Compound & Theory & Remark & EWF [eV] \\
\hline
crystalline IrAl on amorphous ZrO2 with 7 O/nm² between them & ML-r2SCAN meta-GGA & a learned potential made the glass; this method failed a lab check & 4.40 \\